| Formula | Symmetry | System | Functional | Remark | Result |
|---|---|---|---|---|---|
| Al$_2$Cu$_2$Ce | P4/nmm | (0 0 1) slab | ML-r²SCAN | - | work function 2.83 eV |
| fcc Co (100)/orthorhombic Ag$_2$SO$_4$ (111) interface, lattice match 2 | - | - | ML-r²SCAN+rVV10 with HSE06 band edges | this method failed a lab check | electron barrier 1.03 eV |
| Sr11Sb4Te5 | Cc | - | ML-DD-r²SCANH with spin-orbit coupling | - | estimated band gap 1.97 eV |
| Nb$_2$SrRa$_3$O$_9$ | P6$_3$/m | - | ML-HSE | - | electronic permittivity 3.73 |
| Eu$_2$Ca$_3$RbBr$_{11}$ | P$\bar{3}$1m | - | ML-HSE | - | estimated band gap 3.63 eV |
| Rb$_2$SrCl$_4$ | C2/m | - | ML-r²SCAN+rVV10 | - | electron effective mass 0.47 m_e |
| InZn$_3$CuS$_5$ | P1 | Li$_{\mathrm{Zn}}$, in the growth that favours it most | ML-r²SCAN with HSE06 band edges | further charges may be stable | formation energy with Fermi level in mid gap -0.03 eV |
| P2/c GdTaO4(001) on P21 HfZrO4(001) [ferroelectric hafnia (100)] | - | - | ML-r²SCAN+rVV10 with HSE06 band edges | 4f levels left out | valence offset (film less substrate) -0.09 eV |
| amorphous SiO$_2$–B$_2$O$_3$–PbO (56.3 mol% SiO$_2$, 19.8 mol% B$_2$O$_3$, 24 mol% PbO) | - | - | ML-r²SCAN+rVV10 | a learned potential made the glass | density 3.64 g/cm³ |
| amorphous Nb$_2$O$_5$–In$_2$O$_3$–GeO$_2$–ZnO (20.3 mol% Nb$_2$O$_5$, 19.6 mol% In$_2$O$_3$, 33.6 mol% GeO$_2$, 26.6 mol% ZnO) | - | - | ML-r²SCAN+rVV10 | a learned potential made the glass | density 5.35 g/cm³ |
| V$_4$Ba$_7$O$_{17}$ | R$\bar{3}$m | Al$_{\mathrm{V}}$, in the growth that favours it most | ML-r²SCAN with HSE06 band edges | further charges may be stable | formation energy with Fermi level in mid gap 0.65 eV |
| Mo$_2$TaSi$_6$ | C222 | - | ML-r²SCAN | - | estimated band gap 0.00 eV |
| Ru$_3$USi$_2$ | C2/m | (1 3 1) slab | ML-r²SCAN+rVV10 | - | work function 4.30 eV |
| AlF$_3$ (11$\bar{2}$0) (rhombohedral trifluoride type) covered by Co (0001) | - | - | ML-r²SCAN+rVV10 | this method failed a lab check | work of separation 0.30 J/m² |
| CaLa3Mn4O14 | Pmna | (010) surface | ML-r²SCAN | - | work function 5.52 eV |
| RuPtSb$_8$F$_{24}$ | Cmm2 | (1 1 1) slab | ML-r²SCAN+rVV10 | - | surface energy 0.30 J/m2 |
| crystalline Ti$_3$HfN$_4$ on top of a-HfO$_2$ | - | - | ML-r²SCAN | a learned potential made the glass; this method failed a lab check | effective work function 3.61 eV |
| SnCaF$_6$ | R$\bar{3}$ | - | ML-HSE | - | estimated band gap 8.22 eV |
| Ga$_2$BiSbO$_8$ | Cmmm | - | ML-r²SCAN+U+rVV10 | - | shear modulus 97 GPa |
| Rb3Cd2MnCl9 | P-3m1 | - | ML-r²SCAN+rVV10 | - | shear modulus 16.4 GPa |
| RhMgLiF$_6$ | Amm2 | - | ML-r²SCAN | - | static dielectric constant 5.45 |
| Fm-3m TiN(100) on P43212 Cu2S(101), fit 2 | - | - | ML-r²SCAN+rVV10 | this method failed a lab check | work of separation 1.12 J/m² |
| ZnBa$_2$AsP | Pmmn | Va$_{\mathrm{Ba}}$ | ML-r²SCAN+rVV10 with HSE06 band edges | further charges may be stable | transition level above valence band (0/-1) 0.02 eV |
| SnFe$_3$La$_2$Sb$_4$ | P$\bar{4}$m2 | - | ML-r²SCAN | - | shear modulus 28.4 GPa |